Values estimated by a neural network (not first-principles results):

Crystal & Symmetry & Theory & Result \\
\hline
Sr2Nb2O5 & P4/mmm & an ML model of the bands' velocities (r²SCAN, with PBEsol's spin-orbit correction) & plasma energy in r2SCAN 3.15 eV \\
HfCo4Pd & F-43m & ML-r2SCAN & plasma frequency 3.60 eV \\